Take the ML-estimated thermal conductivity of K2AgBiCl6 to be 0.00356 W/(cm K).
Eu3Gd0.03Bi4.97O12's ML-estimated Debye θ is 249 K.
Property summary for IrGe3As3: ML-estimated band gap, 0.79 eV.
Here, PtZrNbTiVC5 has an ML-estimated hardness of 12.8 GPa.
As for Ba0.42Ni4N9.33Sn2.67 [Im-3, cubic], its ML-estimated modulus of rigidity is 88 GPa.
The tabulated ML-estimated band gap E_g of Na7Ca3Sn3AsS14 is 2.9 eV.
pretty sure the ML-estimated heat of formation of MoSF4 is -2.0 eV/atom
Thanks — so Ge0.6C0.4Br4 has an ML-estimated ion-clamped dielectric constant of 4.0, right?
Table 1. Selected properties of AsOF3 (arsenic oxide trifluoride). ML-estimated average atomic volume: 13.95 Å³
The ML-estimated lattice constant c of P63/mcm La5Bi2.55Sb0.45Br is 8.21 Å.
fwiw the ML-estimated hardness of LiErSi2C is 7.3 gigapascals
Does anyone have the ML-estimated CTE of Ca2SiS2O10 handy?
It's 8 10⁻⁶/K.
Here we consider CeSeO4, which has an ML-estimated formation enthalpy of -2.4 eV/atom.
props['Sr3YV3S12']['ML-estimated static dielectric constant'] = '13'
The ML-estimated heat of formation exhibited by PbMg(GaSe3)2 is -0.91 eV/atom.
The ML-estimated fundamental band gap of Cd2GaSe0.03V0.97O6 (Cmc2_1, orthorhombic) is generally given as 4.02 electron volts.